Estimates for ideal, clean interfaces

Task: estimate the surrogate r²SCAN+rVV10 result for a ThN(111)/Al(111) junction.
Answer: work of separation 2.98 J/m²